Machine-learning estimates, not calculations

{"compound": "P63/mmc Zr(0001) on P-31c Ti6O(0001)", "method": "ML-estimated r2SCAN+rVV10", "work of separation per unit area [J/m^2]": 3.9}
{"compound": "Cu(111)/rock salt-type KCl(001) interface", "method": "ML-estimated r2SCAN+rVV10", "remark": "this method failed a lab check: a work of adhesion's change between two substrates", "interface separation energy [J/m^2]": 0.4}
{"compound": "TiN(001)/Ti-ended 211 MAX-type Ti2SC(0001) interface", "method": "ML-estimated r2SCAN+rVV10", "remark": "this method has passed no lab check, and failed one on pairs that react", "interface separation energy [J/m^2]": 2.8}
{"compound": "TiGa3(101)/cubic La(111) junction", "method": "ML-estimated r2SCAN+rVV10", "work of separation per unit area [J/m^2]": 2.8}
{"compound": "Sr2Nb5O9(001)/ThCu2P2(0001) junction", "method": "ML-estimated r2SCAN+rVV10", "remark": "this method failed a lab check: work of separation", "work of separation per unit area [J/m^2]": 1.3}
{"compound": "Imm2 Cu2SnTe3(010) on Fd-3m Si(111)", "method": "ML-estimated r2SCAN+rVV10", "remark": "this method failed a lab check: work of separation", "work of separation per unit area [J/m^2]": 1.5}
{"compound": "Im-3m Ta(110) on Pa-3 PdSb2(111)", "method": "ML-estimated r2SCAN+rVV10", "work of separation per unit area [J/m^2]": 3.1}
{"compound": "Bi(0001) on C-ended WC(0001) (tungsten carbide structure)", "method": "ML-estimated r2SCAN+rVV10", "remark": "this method has passed no lab check, and failed one on pairs that react", "interface separation energy [J/m^2]": 1.5}
{"compound": "LiRhO2(0001)/Sc2O2S(0001) junction", "method": "ML-estimated r2SCAN+rVV10", "work of separation per unit area [J/m^2]": 0.8}
{"compound": "I4/mcm Ir3Si(001) on Pca21 ZrO2(100)", "method": "ML-estimated r2SCAN+rVV10", "remark": "this method failed a lab check: work of separation", "work of separation per unit area [J/m^2]": 1.8}
{"compound": "TaO2(110)/PrH2(111) junction", "method": "ML-estimated r2SCAN+rVV10", "work of separation per unit area [J/m^2]": 2}